These calculated values have been blurred a little, so none is exact

approximate hybrid DFT (HSE06) run on 2H-WSe2, hydrogen-vacancy pair (H_i–Vac_W) finished: double acceptor level (-/2-) above E_v = 1.11 eV
approximate hybrid DFT (HSE06) run on bixbyite In2O3 (Ia-3), Ga on In's site next to Ga on In's site finished: donor level (+/0) above E_v = 0.27 eV
approximate hybrid DFT (HSE06) run on alpha-quartz SiO2, potassium-magnesium pair (K_i–Mg_Si) finished: acceptor level (0/-) above E_v = 2.5 eV
approximate hybrid DFT (HSE06) run on diamond cubic Si (Fd-3m), Pt on Si's site next to Sn on Si's site finished: acceptor level (0/-) above E_v = 0.84 eV
approximate hybrid DFT (HSE06) run on monoclinic HfO2, niobium-lutetium pair (Nb_Hf–Lu_Hf) finished: double acceptor level (-/2-) above E_v = 4.55 eV
approximate hybrid DFT (HSE06) run on cubic Y2O3, vacancy-nitrogen pair (Vac_O–N_O) finished: transition level (4+/2+) above E_v = 1.72 eV
approximate hybrid DFT (HSE06) run on rutile TiO2 (P42/mnm), titanium vacancy defect (Vac_Ti) (remark: sensitive to the host's soft mode; the host may rearrange around v_Ti(0)) finished: transition level (0/4-) above E_v = 1.07 eV
approximate hybrid DFT (HSE06) run on 4H-SiC, oxygen-gallium pair (O_C–Ga_Si) finished: acceptor level (0/-) above E_v = 2.98 eV
approximate hybrid DFT (HSE06) run on AlN, vacancy-yttrium pair (Vac_N–Y_Al) finished: acceptor level (0/-) above E_v = 4.66 eV
approximate hybrid DFT (HSE06) run on cubic BAs (F-43m), hydrogen interstitial defect (H_i) finished: acceptor level (0/-) above E_v = 1.15 eV
approximate hybrid DFT (HSE06) run on θ-Al2O3 (C2/m), Hf on Al's site next to N on O's site (remark: the host may rearrange around Hf_Al–N_O(+3)) finished: triple donor level (3+/2+) above E_v = 0.51 eV
approximate hybrid DFT (HSE06) run on beta-Ga2O3 (C2/m), lithium-iron pair (Li_Ga–Fe_Ga) finished: double acceptor level (-/2-) above E_v = 1.55 eV
approximate hybrid DFT (HSE06) run on rhombohedral LaAlO3 (R-3c), Sr on La's site next to a vacancy of Al (remark: the host may rearrange around Sr_La–v_Al(+1); a lower state of Sr_La–v_Al(+1) may be missing; the host may rearrange around Sr_La–v_Al(0)) finished: donor level (+/0) above E_v = 0.75 eV
approximate hybrid DFT (HSE06) run on ordered Hf0.5Zr0.5O2 (Pc), hafnium vacancy defect (Vac_Hf), chemically ordered alloy (remark: v_Hf can rearrange into a lower defect) finished: transition level (2-/4-) above E_v = 2.23 eV
approximate hybrid DFT (HSE06) run on h-BN (P63/mmc), vacancy-silicon pair (Vac_N–Si_B) finished: double acceptor level (-/2-) above E_v = 5 eV
approximate hybrid DFT (HSE06) run on InP, phosphorus-phosphorus pair (P_In–P_In) (remark: at or just beyond a band edge in HSE06) finished: triple donor level (3+/2+) above E_v = -0.09 eV
approximate hybrid DFT (HSE06) run on beta-Si3N4, vacancy-carbon pair (Vac_Si–C_Si) (remark: C_Si–v_Si(+2) can rearrange into a lower defect; the host may rearrange around C_Si–v_Si(+2); C_Si–v_Si(+1) can rearrange into a lower defect; the host may rearrange around C_Si–v_Si(+1); C_Si–v_Si can rearrange into a lower defect) finished: double donor level (2+/+) above E_v = 0.56 eV
approximate hybrid DFT (HSE06) run on α-quartz GeO2 (P3121), Hf on Ge's site next to Y on Ge's site (remark: Hf_Ge–Y_Ge(0) is lower with its parts further apart; the host may rearrange around Hf_Ge–Y_Ge(+1); a lower state of Hf_Ge–Y_Ge(+1) may be missing) finished: donor level (+/0) above E_v = 1.4 eV
approximate hybrid DFT (HSE06) run on Ge, nitrogen-boron pair (N_Ge–B_Ge) finished: transition level (-/3-) above E_v = 0.6 eV
approximate hybrid DFT (HSE06) run on monoclinic ZrO2, silicon-hafnium pair (Si_Zr–Hf_Zr) finished: acceptor level (0/-) above E_v = 4.55 eV
approximate hybrid DFT (HSE06) run on zircon-type HfSiO4, hydrogen-hydrogen pair (H_i–H_i) finished: transition level (0/2-) above E_v = 5.35 eV
approximate hybrid DFT (HSE06) run on zinc-blende GaSb (F-43m), Be on Ga's site next to a vacancy of Ga finished: triple acceptor level (2-/3-) above E_v = 0.42 eV
approximate hybrid DFT (HSE06) run on GaAs, hydrogen-silicon pair (H_i–Si_Ga) finished: transition level (2+/0) above E_v = 0.28 eV
approximate hybrid DFT (HSE06) run on MgO, titanium substituting for magnesium (Ti_Mg) finished: double donor level (2+/+) above E_v = 3.16 eV